LiB3C3N2(1 0 1) surface in Pnma was studied in ML-r2SCAN, where its predicted electronic band gap of the surface equals 0.91 eV. The (10-11) surface of yttrium carbodiimide (Y2(CN2)3) in R-3c was studied in ML-r2SCAN, where its predicted electronic band gap of the surface equals 3.24 eV. The (0001) surface of zinc metastannate (ZnSnO3) in R-3 was studied in ML-r2SCAN, where its predicted electronic band gap of the surface equals 2.25 eV. The (1 0 3) surface of strontium orthotitanate (Sr2TiO4) in I4/mmm was studied in ML-r2SCAN, where its predicted electronic band gap of the surface equals 2.16 eV. The (10-11) surface of barium nickel tantalate (Ba3NiTa2O9) in P-3m1 was studied in ML-r2SCAN, where its predicted electronic band gap of the surface equals 2.99 eV. CaV3O8(1 0 0) surface in P2_1/m was studied in ML-r²SCAN+U, where its predicted electronic band gap of the surface equals 1.05 eV. The (0001) surface of CdRu2O6 in P-31m was studied in ML-r2SCAN, where its predicted electronic band gap of the surface equals 0.69 eV. Within ML-r²SCAN+rVV10, the (100) surface of RbI in Pm-3m is found to have a predicted electronic band gap of the surface of 3.95 eV. Within ML-r²SCAN+rVV10, the (001) surface of PtF4 in P2/c is found to have a predicted electronic band gap of the surface of 1.24 eV. Ba3Mg6TePb3O18(1 1 1) surface in P-1 was studied in ML-r2SCAN, where its predicted electronic band gap of the surface equals 1.53 eV. Zn5TePo4(0 0 1) surface in I-4m2 was studied in ML-r2SCAN, where its predicted electronic band gap of the surface equals 0.73 eV. Within ML-r²SCAN+U, the (11-20) surface of lanthanum yttrium oxide (LaYO3) in R-3c is found to have a predicted electronic band gap of the surface of 3.61 eV.